{"compound": "amorphous SnInGaAlOx (Sn:In:Ga:Al = 53:34:9:4)", "method": "ML-r2SCAN meta-GGA", "remark": "a learned potential made the glass", "ε(0)": 15}
{"compound": "amorphous InZnTiOx (In:Zn:Ti = 61:26:13)", "method": "ML-r2SCAN meta-GGA", "remark": "a learned potential made the glass", "ε(0)": 17}